Formula & Space group & Case & Method & Remark & Result \\
\hline
Im-3m Na(100) on Fd-3m ScNi2(111) & - & - & ML-r2SCAN+rVV10 & - & contact potential -1.96 eV \\
monoclinic Sr2MnSi2O8 & C2/m, #12 & temp. 300 K & ML-r2SCAN+U & - & frequency below which heat is carried (90%) 310 cm-1 \\
ZrC/Si(001) stack, with O segregated at the interface & - & - & ML-r2SCAN with HSE06 band edges & this method failed a lab check & hole barrier 0.69 eV \\
rhombohedral ScW6S8 & R-3, #148 & - & ML-r2SCAN & - & interband ε2 (1.25 eV) 3.14 \\
monoclinic Ga2Ni4RhAu3 & C2/m, #12 & - & ML-r2SCAN & - & bulk over shear modulus 3.65 \\
triclinic KOsH2I8 & P-1, #2 & - & ML-r2SCAN+rVV10 shifted to the HSE06 gap & - & birefringence at 589 nm 0.71 \\
Cu3AlGeS5 & P1 & (11-1) surface & ML-r2SCAN+rVV10 & - & predicted gap at face 0.73 eV \\
hexagonal GeCd3 & P63/mmc, #194 & - & ML-r2SCAN & - & plasmonic quality −ε1/ε2 at 633 nm 0.21 \\
monoclinic Li3Er3Te3Se5O10 & P21/c, #14 & - & ML-r2SCAN & - & distance to the next conduction band 0.04 eV \\
monoclinic Zr8OTa2 & C2/m, #12 & - & ML-r2SCAN & - & highest plasma frequency 3.07 eV \\
SrCaMg2Sn2 & P-3m1 & - & ML-r2SCAN & - & hydrostatic bulk modulus 35 GPa \\
CaAu3Sb2 & Immm & (015) surface & ML-r2SCAN & - & tensile surface stress averaged over directions 1.14 N/m \\